Surrogate-model predictions

surrogate r2SCAN+rVV10 run on hexagonal WC (11-20) deposited on cubic ZrIr3 (111) finished: separation work = 5.73 J m⁻²
surrogate r2SCAN+rVV10 run on Pm-3m YZn(100) on R3m Sb2TeSe2(0001) (remark: this method failed a lab check: work of separation) finished: separation work = 2.48 J m⁻²
surrogate r2SCAN+rVV10 run on Pnma TiSi(001) on Pnnm RuSb2(110) (remark: this method failed a lab check: work of separation) finished: separation work = 1.5 J m⁻²
surrogate r2SCAN+rVV10 run on orthorhombic Mo2C (101) deposited on cubic Fe3Si (111) finished: separation work = 4.85 J m⁻²